These calculated values have been blurred a little, so none is exact

formula & symmetry & system & theory & remark & result \\
\hline
zinc-blende AlAs & F-43m & tellurium-for-arsenic substitution paired with an arsenic vacancy defect (TeAs–VAs) & approximate hybrid DFT (HSE06) & the host may rearrange around Te_As–v_As(-1); Te_As–v_As can rearrange into a lower defect & transition level above valence band (0/-1) 1.77 eV \\
alpha-quartz SiO$_2$ & - & arsenic-for-silicon substitution paired with a boron-for-silicon substitution (AsSi–BSi) & approximate hybrid DFT (HSE06) & - & transition level above valence band (+1/0) 0.38 eV \\
monoclinic HfO$_2$ & P2$_1$/c & aluminum-for-hafnium substitution paired with a lutetium-for-hafnium substitution (AlHf–LuHf) & approximate hybrid DFT (HSE06) & the host may rearrange around Al_Hf–Lu_Hf(0) & transition level above valence band (0/-2) 0.97 eV \\
cubic Y$_2$O$_3$ & - & oxygen vacancy defect (VO) & approximate hybrid DFT (HSE06) & at or just beyond a band edge in HSE06 & transition level above valence band (-1/-2) 5.79 eV \\
Ge-I & - & substitutional sulfur dopant paired with the vacancy (SGe–VGe) & approximate hybrid DFT (HSE06) & - & transition level above valence band (0/-1) -0.11 eV \\
α-Al$_2$O$_3$ & R-3c & gallium-for-aluminum substitution paired with a germanium-for-aluminum substitution (GaAl–GeAl) & approximate hybrid DFT (HSE06) & some electrons of Ga_Al–Ge_Al(-3) may be the host's own & transition level above valence band (-1/-3) 7.33 eV \\
Si-I & - & substitutional platinum dopant (PtSi) & approximate hybrid DFT (HSE06) & - & transition level above valence band (+2/+1) -0.08 eV \\
quartz-type GeO$_2$ & - & yttrium-for-germanium substitution paired with an oxygen vacancy defect (YGe–VO) & approximate hybrid DFT (HSE06) & the host may rearrange around Y_Ge–v_O(-1) & transition level above valence band (+1/-1) 3.75 eV \\
zinc-blende GaAs & F-43m & Sn on Ga's site next to Te on As's site & approximate hybrid DFT (HSE06) & - & transition level above valence band (+2/0) 1.05 eV \\
monoclinic ZrO2 & P21/c & Al on Zr's site next to Mg on Zr's site & approximate hybrid DFT (HSE06) & the host may rearrange around Al_Zr–Mg_Zr(-1) & transition level above valence band (-1/-3) 1.6 eV \\
wurtzite GaN & P63mc & Al on Ga's site next to Ca on Ga's site & approximate hybrid DFT (HSE06) & - & transition level above valence band (+1/0) 0.42 eV \\
tungstenite (WS$_2$) & P6$_3$/mmc & carbon-for-sulfur substitution paired with a tungsten vacancy defect (CS–VW) & approximate hybrid DFT (HSE06) & - & transition level above valence band (0/-1) 1.13 eV \\